Estimates from a network trained on simulations for known or invented materials (not first-principles results)

| formula | functional | n-SBH [eV] |
|---|---|---|
| Pt(111)/Cu2O(111) interface | ML-r2SCAN+rVV10 with HSE06 band edges | 1.19 |
| Re(0001)/Sr-terminated SrHfO3(010) interface | ML-r2SCAN+rVV10 with HSE06 band edges | 2.22 |
| Na(110)/PbF2(111) interface | ML-r2SCAN+rVV10 with HSE06 band edges | 1.06 |
| Mo(110) on LaGaO3(100) (orthorhombic perovskite structure) | ML-r2SCAN+rVV10 with HSE06 band edges | 1.53 |
| Cu(001)/CaO(110) interface | ML-r2SCAN+rVV10 with HSE06 band edges | 2.16 |
| Fe(110)/4H-type SiC(11−20) interface | ML-r2SCAN+rVV10 with HSE06 band edges | 1.38 |
| Sb(0001)/YTaO4(010) interface | ML-r2SCAN+rVV10 with HSE06 band edges | 1.52 |
| La(111) on PbWO4(101) (scheelite structure) | ML-r2SCAN+rVV10 with HSE06 band edges | 0.97 |
| Sc(0001)/CaSnO3(001) interface | ML-r2SCAN+rVV10 with HSE06 band edges | 0.10 |
| Ni(001)/Na2O(110) interface | ML-r2SCAN+rVV10 with HSE06 band edges | 0.70 |
| Cr(110)/Sr-terminated SrSnO3(010) interface | ML-r2SCAN+rVV10 with HSE06 band edges | -0.05 |
| Ir(111)/AlF3(10−10) interface | ML-r2SCAN+rVV10 with HSE06 band edges | 3.09 |
| Y(0001)/quartz-type GeO2(0001) interface | ML-r2SCAN+rVV10 with HSE06 band edges | 0.68 |
| V(110)/Li2O(111) interface | ML-r2SCAN+rVV10 with HSE06 band edges | 3.84 |
| Al(001)/Sc2O3(110) interface | ML-r2SCAN+rVV10 with HSE06 band edges | 1.49 |